Estimates for ideal, clean interfaces

Task: estimate the ML-predicted r²SCAN+rVV10 result for P6222 TaGe2(0001) on P-3m1 Ag2BaS2(0001) (remark: this method failed a lab check: work of separation).
Answer: interfacial work of separation 1.2 J/m²

Q: What does ML-predicted r²SCAN+rVV10 give for V<sub>3</sub>Sb (111) with a SmRh (100) overlayer?
A: The interfacial work of separation is 4.27 J/m².

Q: What does ML-predicted r²SCAN+rVV10 give for BeTe (111)B with an AgCd<sub>2</sub>GaS<sub>4</sub> (010) overlayer?
A: The interfacial work of separation is 0.81 J/m².

Q: What does ML-predicted r²SCAN+rVV10 give for P63/mmc Tc(10-11) on Pm-3m RuAl(111)?
A: The interfacial work of separation is 5.24 J/m².

Task: estimate the ML-predicted r²SCAN+rVV10 result for SrAs (10-10) with a PdAs<sub>2</sub> (110) overlayer (remark: this method failed a lab check: work of separation).
Answer: interfacial work of separation 1.69 J/m²

Task: estimate the ML-predicted r²SCAN+rVV10 result for Ga<sub>2</sub>O<sub>3</sub> (010) (β-gallia type) with a V (110) overlayer (remark: this method failed a lab check: a work of adhesion's change between two substrates).
Answer: interfacial work of separation 3.91 J/m²

Task: estimate the ML-predicted r²SCAN+rVV10 result for LiAlGe (110) with a cubic ZnS (110) overlayer.
Answer: interfacial work of separation 0.68 J/m²

Q: What does ML-predicted r²SCAN+rVV10 give for LiGa (111) with a Cu (110) overlayer?
A: The interfacial work of separation is 1.94 J/m².

Q: What does ML-predicted r²SCAN+rVV10 give for IrGe (001) with a SrPd<sub>5</sub> (0001) overlayer?
A: The interfacial work of separation is 3.45 J/m².

Task: estimate the ML-predicted r²SCAN+rVV10 result for Au<sub>2</sub>O<sub>3</sub> (010) with a CdF<sub>2</sub> (110) overlayer.
Answer: interfacial work of separation 1.68 J/m²

Q: What does ML-predicted r²SCAN+rVV10 give for SrAl<sub>4</sub>O<sub>7</sub> (110) with a rhombohedral InSe (0001) overlayer?
A: The interfacial work of separation is 0.42 J/m².

Task: estimate the ML-predicted r²SCAN+rVV10 result for α-W (110) with a PtIn<sub>2</sub> (110) overlayer.
Answer: interfacial work of separation 3.68 J/m²

Q: What does ML-predicted r²SCAN+rVV10 give for P63mc ZnO(0001)B on P63/mmc Na3P(0001)?
A: The interfacial work of separation is 2.04 J/m².

Task: estimate the ML-predicted r²SCAN+rVV10 result for P42/mnm CrO2(101) on P21/c Pd7Se2(10-1).
Answer: interfacial work of separation 1.4 J/m²

Q: What does ML-predicted r²SCAN+rVV10 give for NaHoS<sub>2</sub> (0001) with a Bi<sub>2</sub>O<sub>2</sub>Se (112) overlayer?
A: The interfacial work of separation is 0.76 J/m².

Q: What does ML-predicted r²SCAN+rVV10 give for TaNi<sub>2</sub> (001) with an IrO<sub>2</sub> (100) overlayer?
A: The interfacial work of separation is 3.83 J/m².

Q: What does ML-predicted r²SCAN+rVV10 give for Ac (111) with an YGe (001) overlayer?
A: The interfacial work of separation is 1.53 J/m².

Task: estimate the ML-predicted r²SCAN+rVV10 result for AlN (10-10) with a SnO<sub>2</sub> (110) overlayer.
Answer: interfacial work of separation 1.82 J/m²

Task: estimate the ML-predicted r²SCAN+rVV10 result for MgAu (111) with a TaC (100) overlayer.
Answer: interfacial work of separation 1.57 J/m²

Task: estimate the ML-predicted r²SCAN+rVV10 result for Mg<sub>2</sub>Sn (110) with a BeTe (110) overlayer.
Answer: interfacial work of separation 0.32 J/m²

Q: What does ML-predicted r²SCAN+rVV10 give for TeO<sub>2</sub> (110) with a RbLuO<sub>2</sub> (10-14) overlayer?
A: The interfacial work of separation is 1.31 J/m².

Task: estimate the ML-predicted r²SCAN+rVV10 result for Ti<sub>3</sub>AlC (100) with a SrTl (110) overlayer.
Answer: interfacial work of separation 1.78 J/m²

Q: What does ML-predicted r²SCAN+rVV10 give for P-4m2 AlGaAs2(100) [zincblende (110)] on Fm-3m Li2Te(111)?
A: The interfacial work of separation is 0.45 J/m².

Task: estimate the ML-predicted r²SCAN+rVV10 result for KMgF<sub>3</sub> (100) with a PrCd (100) overlayer (remark: this method failed a lab check: work of separation).
Answer: interfacial work of separation 1.13 J/m²